SnNO3F [P21/c]
functional: ML-r²SCAN+rVV10
modulus of rigidity (G): 13.5 GPa

Nb2Pt3Se8 [Pbam], Pt vacancy, in the growth that favours it most
functional: ML-r²SCAN with HSE06 band edges
remark: further charges may be stable
formation energy (EF = Eg/2): 1.21 eV

Ag3Se97 glass
functional: ML-r²SCAN+rVV10
remark: a learned potential made the glass
energy of formation from the elements: 0.10 eV per atom

61.3Bi2O3·38.7TeO2 glass
functional: ML-r²SCAN+rVV10
remark: a learned potential made the glass
E-modulus: 40.6 GPa

PdIrBi2ZrNd [F-43m], point defect V_Nd^{0}, Nd-rich
functional: ML-r²SCAN+rVV10
energy of formation: 4.30 eV

Sc4Mg4Na4TeSe8O3 [R3m]
functional: ML-r²SCAN+rVV10
average lattice thermal conductivity κL at room temperature without isotope scattering (Boltzmann transport equation, r2SCAN): 2.99 W m-1 K-1

magnesium indium boride Mg2InB2 [P-6m2], (0001) face
functional: ML-GGA-PBEsol
surface energy γ: 0.66 J m⁻²

ThCu2P2 [P-3m1]
functional: ML-HSE
electronic part of the relative permittivity (εel): 18.4

GaN/Ca0.6Hf0.4O1.4 interface
functional: ML-r²SCAN with hybrid band edges
remark: a learned potential made the glass; this method failed a lab check
conduction-edge offset (insulator relative to the semiconductor): 1.63 eV

francium praseodymium fluoride FrPrF4 [Pnma], (001) face, from the bulk band edges
functional: ML-r²SCAN
remark: 4f levels left out
valence band maximum below the vacuum level: 6.87 eV

K0.5Ag0.5NbO3/K0.5Na0.5TaO3 heterojunction, pseudomorphic on NdScO3(001)
functional: an ML model of a dielectric-dependent hybrid + SOC
remark: this method failed a lab check
Ev(first layer) - Ev(second layer): 0.43 eV

AgTaAs2O8 [P-3m1]
functional: ML-r²SCAN
hole effective mass: 7.8 mₑ

LiBaSF [P4/nmm], F vacancy
functional: ML-HSE
remark: further charges may be stable
donor level (+/0) above Ev: 3.16 eV

V-Ir compound VIr5 [P21212]
functional: ML-r²SCAN
plasma frequency: 4.71 eV

ScTm3H8O8F4 [Pnma]
functional: ML-r²SCAN+rVV10
modulus of rigidity (G): 42.9 GPa

V-Cr-Ga compound V4Cr3Ga [P4/mmm], point defect Va_Cr^{0}, Cr-rich
functional: ML-r²SCAN
energy of formation: 2.24 eV